Estimates from a network trained on simulations for known or invented materials (not first-principles results):

When C5H15NO6P2 [P-1, #2] is calculated with ML-hybrid DFT (HSE06), the electronic dielectric constant is 2.33.
We ran ML-hybrid DFT (HSE06) on La2GeS5 [P2_1/c, #14] and found that its electronic dielectric constant is 6.08.
When SrLu4In6O16 [P-4, #81] is calculated with ML-DFT (r2SCAN), the ε_elec from r2SCAN is 4.25.
We ran ML-r2SCAN+U+rVV10 and HSE06 on MnHF2 [P-1, #2] and found that its electronic dielectric constant is 2.32.